Estimates for ideal, clean interfaces

According to ML-predicted r2SCAN+rVV10, R-3m GeSb2Te4(0001) on F-43m ZnTe(110) has a work of separation of 0.2 J/m². At the ML-predicted r2SCAN+rVV10 level, P63/mmc Ti2AlN(0001) on P-4m2 CdZnTe2(100) [zincblende (110)] (remark: this method failed a lab check: work of separation) shows a work of separation of 2.34 J/m². At the ML-predicted r2SCAN+rVV10 level, Sc(0001) on Zr-ended SrZrO3(010) (orthorhombic perovskite structure) (remark: this method failed a lab check: a work of adhesion's change between two substrates) shows a work of separation of 1.85 J/m². According to ML-predicted r2SCAN+rVV10, TaRu(101) deposited on erbium arsenide (100) has a work of separation of 2.5 J/m².